Surrogate-model predictions

[ML-predicted HSE06] cubic GaAs, As_Ga-Be_Ga: binding energy (positive if they attract) (Fermi level at the conduction band's bottom) = 0.07 eV